rhenium dioxide trifluoride [P21/c], (11-1) slab; ML-r2SCAN+rVV10; valence band maximum below the vacuum level: 9.52 eV
HgCl2 [P213], (100) surface; ML-DFT-r2SCAN; valence band maximum below the vacuum level: 7.74 eV